ML-DFT (r2SCAN) gives ordered Ba₀.₅Sr₀.₅PtWO₆ (space group No. 19) (at 300 K) a median free path (heat carriers) of 22.7 nm. ML-r2SCAN shifted to the HSE06 gap gives Ba2Cu3USe6 (space group C2/m) an onset of direct absorption at 10 per μm of 1.86 eV. ML-DFT (r2SCAN) gives SrMo₃O₈ (space group No. 2) an electron density of states mass of 5.1 m_e. ML-DFT (r2SCAN) gives KSn3SbTe5 (space group R3m) a r2SCAN gap without the coupling of 0.58 eV.